Surrogate-model predictions for materials that may not exist

ordered AgInTe1.5Se0.5 (space group C2, No. 5) by ML-r2SCAN and r2SCAN+rVV10 → high-frequency dielectric constant 9.5
SrTm2O4 (space group R-3m, No. 166) by ML-r2SCAN and r2SCAN+rVV10 → high-frequency dielectric constant 3.88
ordered Na0.25Li1.75Cr2O7 (space group C2/m, No. 12) by ML-r2SCAN+U and HSE06 → high-frequency dielectric constant 3.34
Mo(PO4)F (space group C2/m, No. 12) by ML-hybrid DFT (HSE06) → high-frequency dielectric constant 3.40
CdPaO3Cl (space group C2) by ML-hybrid DFT (HSE06) → high-frequency dielectric constant 3.93
C9H13Cl2N3O (space group P-1, No. 2) by ML-r2SCAN and r2SCAN+rVV10 → high-frequency dielectric constant 2.94
PuMnSi2O7 (space group P-1, No. 2) by ML-hybrid DFT (HSE06) → high-frequency dielectric constant 3.46
HoPtSb (space group F-43m, No. 216) by ML-hybrid DFT (HSE06) → high-frequency dielectric constant 15.8
Cs2SrBr4 (space group Pnma) by ML-DFT (r2SCAN) → optical dielectric constant calculated with r2SCAN 2.63
Ga3Nb12SbO36 (space group Cm, No. 8) by ML-hybrid DFT (HSE06) → high-frequency dielectric constant 4.74
Y4Te3Se2S2 (space group C2/m, No. 12) by ML-hybrid DFT (HSE06) → high-frequency dielectric constant 7.26
barium monoaluminate (BaAl2O4) (space group P63, No. 173) by ML-hybrid DFT (HSE06) → high-frequency dielectric constant 2.77
ZnNiAlO4 (space group C2/c, No. 15) by ML-r2SCAN+U and HSE06 → high-frequency dielectric constant 4.58
GeNiF5 (space group C2/c) by ML-hybrid DFT (HSE06) → high-frequency dielectric constant 2.30
GdZr6WO16 (space group I-4m2, No. 119) by ML-hybrid DFT (HSE06) → high-frequency dielectric constant 4.74
Rb4LiSn8SeBr19 (space group P1, No. 1) by ML-HSEsol → high-frequency dielectric constant 4.49